- monoclinic C2Cl3Br2NO (P21/c): ML-r²SCAN+rVV10 bulk modulus 10.3 GPa
- triclinic La3Si2O (P-1): ML-r²SCAN+rVV10 bulk modulus 64 GPa
- tetragonal YLa8Sn4 (I4/mmm): ML-r2SCAN bulk modulus 44.3 GPa
- GdBr2Cl (Pnna): ML-r²SCAN+rVV10 bulk modulus 22.6 GPa